Calculated results with some random noise added

* θ-Al2O3, complex of Mg at an Al site and Mg at an Al site: approximate HSE06 binding energy for Mg_Al(0) + Mg_Al(+1) → Mg_Al–Mg_Al(+1) 0.11 eV
* zinc-blende GaP, Zn_Ga-H_i pair: approximate HSE06 charge-conserving binding energy for Zn_Ga(-1) + H_i(-1) → Zn_Ga–H_i(-2) -0.71 eV
* monoclinic ZrO2, carbon replacing an oxygen atom next to a hydrogen interstitial: approximate HSE06 binding energy (attraction positive) for C_O(-2) + H_i(-1) → C_O–H_i(-3) -0.43 eV
* antiferrodistortive SrTiO3, vacant oxygen site beside an oxygen vacancy: approximate HSE06 (remark: sensitive to the host's soft mode; the perfect host can distort, which the reference lacks; v_O–v_O(+4) may not be converged) binding energy when E_F lies at the host's own trapped hole's level -0.36 eV
* InGaZnO4 in P2/m, complex of one Sn atom in place of a host In atom and the Ga vacancy at nearest-neighbour separation, an ordered alloy: approximate HSE06 (remark: Sn_In–v_Ga(+2) can rearrange into a lower defect; the host may rearrange around Sn_In–v_Ga(+2); the host may rearrange around v_Ga(0); v_Ga can rearrange into a lower defect) complex binding energy, Sn_In(+1) + v_Ga(0) + h⁺ → Sn_In–v_Ga(+2) 0.21 eV
* anatase TiO2 in I41/amd, complex of magnesium at a titanium site and a hydrogen atom at an interstitial site: approximate HSE06 (remark: the host may rearrange around Mg_Ti–H_i(+2); the host may rearrange around Mg_Ti(+1)) binding energy of the +2 complex 0.06 eV
* zinc-blende AlAs, beryllium in place of one aluminum atom paired with silicon substituting for aluminum: approximate HSE06 association energy for Be_Al(-1) + Si_Al(+1) → Be_Al–Si_Al(0) 0.05 eV
* 4H-SiC in P63mc, phosphorus replacing a silicon atom beside boron in place of one carbon atom: approximate HSE06 binding energy of the 0 complex 0.9 eV